Surrogate-model predictions

formula	method	remark	W_sep [J/m²]
TiSi2-type RuAl2(111) covered by orthorhombic BiTi8O7(010)	surrogate r2SCAN+rVV10	this method failed a lab check: work of separation	1.55
P4/nmm HfSiS(001) on Pm-3m TlCl(100)	surrogate r2SCAN+rVV10	this method failed a lab check: work of separation	0.23
tetragonal CdSiAs2(110) covered by trigonal Ta2C(0001)	surrogate r2SCAN+rVV10	this method failed a lab check: work of separation	3
rhombohedral BaSiF6(11-20) covered by monoclinic As2Se3(010)	surrogate r2SCAN+rVV10	-	0.24
zircon-type YVO4(110) covered by γ′-Cu3Al(001)	surrogate r2SCAN+rVV10	this method failed a lab check: work of separation	0.8
antifluorite Mg2Si(110) covered by cubic ScAuSn(110)	surrogate r2SCAN+rVV10	-	2.38
trigonal BaMg2P2(10-11) covered by tetragonal Nb5Se4(110)	surrogate r2SCAN+rVV10	this method failed a lab check: work of separation	0.81
rhombohedral Ge4As2Te7(0001) covered by cubic InP(111)A	surrogate r2SCAN+rVV10	-	0.35
orthorhombic FeP2(101) covered by hexagonal AuSn(10-10)	surrogate r2SCAN+rVV10	this method failed a lab check: work of separation	1.6
Pbcm TlF(100) on C2/m HgCdO2(11-1)	surrogate r2SCAN+rVV10	-	0.44
rock-salt KH(100) covered by cubic Ti2C(100)	surrogate r2SCAN+rVV10	this method failed a lab check: work of separation	0.76
R3m NiS(11-20) on I4/mmm Ca4P2O(001)	surrogate r2SCAN+rVV10	this method failed a lab check: work of separation	1.21
CsCl-type PrCd(110) covered by anti-ThCr2Si2-type La2BiO2(103)	surrogate r2SCAN+rVV10	-	1.35
zinc-blende ZnTe(110) covered by cubic SrN2O6(110)	surrogate r2SCAN+rVV10	-	0.32
tetragonal TiAl3(112) covered by tetragonal MnIr(110)	surrogate r2SCAN+rVV10	-	4.23
I4/mmm Y2BiO2(001) on Pnnm CuSe2(001)	surrogate r2SCAN+rVV10	-	2.88
film of CuPd(110) on α-silicon nitride-type Si3N4(10−10)	surrogate r2SCAN+rVV10	this method failed its lab check	2.3
cubic TmAu(110) covered by cubic LaRh2(110)	surrogate r2SCAN+rVV10	-	2.97
film of Ru(0001) on LaGaO3(010)	surrogate r2SCAN+rVV10	this method failed a lab check: a work of adhesion's change between two substrates	2.24
cubic KZnF3(110) covered by cubic ZnAl2O4(110)	surrogate r2SCAN+rVV10	-	2.22
film of Hf(0001) on SrMoO4(001)	surrogate r2SCAN+rVV10	this method failed a lab check: a work of adhesion's change between two substrates	2.26
hexagonal Zr5Al3C(0001) covered by tetragonal Ta4N5(100)	surrogate r2SCAN+rVV10	-	3.17
film of Sr(001) on Li2O(110)	surrogate r2SCAN+rVV10	this method failed a lab check: a work of adhesion's change between two substrates	0.67
tetragonal Nb3Si(110) covered by cubic LuMg(110)	surrogate r2SCAN+rVV10	-	3.03
perovskite Ti3AlC(111) covered by tetragonal MnAl(001)	surrogate r2SCAN+rVV10	-	4.1
Cu3Au(111) on Sn-ended Zr2SnC(0001) (211 MAX structure)	surrogate r2SCAN+rVV10	this method has passed no lab check, and failed one on pairs that react	2.32
hexagonal Zr(10-10) covered by hexagonal Pt2Ge(10-11)	surrogate r2SCAN+rVV10	-	4.67
I4/mcm Ni2B(101) on Fm-3m HfN(100)	surrogate r2SCAN+rVV10	-	3.61
tetragonal CuMnAs(100) covered by B2 TbMg(100)	surrogate r2SCAN+rVV10	-	2.6
tetragonal NbAs(001) covered by cubic ZrMo2(100)	surrogate r2SCAN+rVV10	-	4.37
scheelite-type CaZnF4(112) covered by ferroelectric orthorhombic ZrO2(110)	surrogate r2SCAN+rVV10	-	1.4
rhombohedral BaNiF6(11-20) covered by pyrochlore Bi2Ru2O7(111)	surrogate r2SCAN+rVV10	this method failed a lab check: work of separation	1.64